Crystal & Symmetry & Case & Functional & Conduction band minimum below the vacuum level [eV] \\
\hline
K2NaTlSb2 & No. 64 & (110) surface, from the bulk band edges & ML-HSE06 & 2.95 \\